Within ML-rev-vdW-DF2, CuBiS2 (space group Pnma) is found to have an estimated VBM–CBM gap of 0.50 eV.